# Machine-learning estimates for real and hypothetical materials (not simulated directly)

[ML-r2SCAN+rVV10] osmium(0001) contact to antimony telluride monolayer: energy per unit area to separate the interface into unrelaxed slabs = 2.02 J/m²
[ML-DFT (r2SCAN)] indium antimonate [C2/c, no. 15]: hole effective mass = 3.6 m_0
[ML-DFT (r2SCAN)] Ag2BiO4 [P2/m, no. 10], point defect Va(O)[0], O-rich: formation enthalpy = 0.58 eV
[ML-r2SCAN+rVV10] RbScHf2Se6 [P-31m]: formation energy from the elements = -1.71 eV per atom
[ML-DFT (r2SCAN)] crystalline Ti3Cu on amorphous HfO2 (remark: a learned potential made the glass): work per unit area to separate the interface without relaxation = 4.14 J/m²
[ML-r2SCAN+rVV10] Al37C45N18 glass (mass density 2.460 g cm⁻³) (remark: a learned potential made the glass): tensile modulus = 218 GPa
[ML-DFT (r2SCAN)] HfSi on InAlP2(110): areal energy density of the interface = 0.80 J/m²
[ML-DFT (r2SCAN)] amorphous SiO2/HfO2 with a mixed-oxide dipole layer (50% Gd, 50% Te) (remark: a learned potential made the glass; this method failed a lab check; the HfO2 is largely crystalline): threshold voltage shift ΔVth = -0.532 V
[ML-DFT (r2SCAN)] Sr2In2Ga5SnAu2 [P6_3/mmc, no. 194]: ρ(300 K) = 32.2 μΩ cm
[ML-DFT (r2SCAN)] PtTiO3 [P4mm, no. 99], Pt and Ti on each other's sites, charge: 0: ΔE for site exchange of a nearby atom pair = 1.82 eV
[ML-r2SCAN with HSE06 band edges] c-BN(001) contacted by tungsten monoboride (remark: this method failed a lab check): ΦBn = 3.04 eV
[ML-DFT (r2SCAN)] In50S45Te5 glass (remark: a learned potential made the glass): static dielectric constant = 19.6
[ML-r2SCAN with HSE06 band edges] SiGe(110) contacted by tungsten monoboride (remark: this method failed a lab check): ΦBn = 0.65 eV
[ML-DFT (r2SCAN)] LaAl3Pd5Pt2 [Pm, no. 6] (remark: without LO-TO splitting): highest optical phonon frequency at Γ = 338 cm⁻¹
[ML-DFT (PBEsol)] Ti5In6 [Immm]: shear modulus = 49 GPa
[ML-DFT (r2SCAN)] NiRhCu2 [P4mm, no. 99]: estimated band gap Eg = 0.00 eV
[ML-DFT (r2SCAN)] silver selenide [Cmcm, no. 63]: average electron effective mass = 0.269 m_0
[ML-r2SCAN+rVV10] Rb3RhF6 [Fm-3m, no. 225]: formation energy from the elements = -2.62 eV per atom
[an ML model of the study of adsorption in HSE06+D4 (starting from r2SCAN's structures)] ScInGa2O6 [P21/m], (100) surface: E_ads(F) from HSE06+D4 = 2.37 eV
[ML-DFT (r2SCAN)] rubidium hexafluoroniobate (001) surface [P4_2/mcm, no. 132], from the bulk band edges: ionization energy = 9.38 eV
[ML-DFT (r2SCAN)] ZrNi on amorphous ZrO2 (remark: a learned potential made the glass; this method failed a lab check): effective work function (EWF) = 3.72 eV
[ML-r2SCAN+rVV10] Bi9Se36Si15Te40 glass (remark: a learned potential made the glass): formation energy per atom = -0.15 eV per atom
[ML-r2SCAN+rVV10] Ta0.72Bi0.28O2.22 glass (remark: a learned potential made the glass): tensile modulus = 77 GPa
[ML-r2SCAN+rVV10 with HSE06 band edges] chalcopyrite magnesium germanium phosphide (100)/hafnium oxide (010) (Pbca) heterojunction: valence-band edge of MgGeP2 above that of HfO2 = 3.81 eV
[ML-DFT (r2SCAN)] Ca3Al2Sb4 [C2/c, no. 15]: electronic dielectric constant = 10.4
[ML-r2SCAN+rVV10 with HSE06 band edges] potassium bromide (110) covered by potassium(110): ΦBn = 0.64 eV
[ML-r2SCAN+rVV10] Cs2Sb4S7 [P2_1/c, no. 14]: estimated band gap Eg = 1.75 eV
[ML-DFT (r2SCAN)] HfZr4TiFePt [R-3m]: shear modulus = 48.7 GPa
[ML-DFT (r2SCAN)] amorphous Co78P13Ta9 (remark: a learned potential made the glass): ρ = 9.65 g/cm3
[ML-DFT (r2SCAN)] Ti2Nb2AlC3 [P63/mmc], (10-10) surface: surface energy γ = 2.21 J/m²
[ML-hybrid DFT (HSE06)] C13H11FeNO [P-1, no. 2]: electronic dielectric constant = 3.12
[ML-r2SCAN+rVV10] rhodium(111) contact to WSSe monolayer (Se side down): energy per unit area to separate the interface into unrelaxed slabs = 1.23 J/m²